Estimates, from a fitted model

# ML-estimated band gap energy [electronvolts]; ML-estimated temperature of fusion [K]; ML-estimated highest phonon frequency [cm⁻¹]; ML-estimated enthalpy of formation [eV/atom]; ML-estimated Debye θ [K]
Yb0.3Lu0.7VO4: 3.61 2059 940 -3.16 410
Sb3Pb4ClS8: 1.49 962 320 -0.47 190
ReBr4: 1.26 582 290 -0.47 120
ZnW0.74Mo0.26O4: 3.34 1404 930 -2.07 360
Cu2GeSe1.14S1.86: 1.40 1005 380 -0.35 290
La2AlFeO6: 2.40 2094 730 -3.25 510
GeICl3: 3.84 317 420 -0.87 130
Ba0.3Sr2.7BiP3O12: 3.99 1477 1100 -2.81 380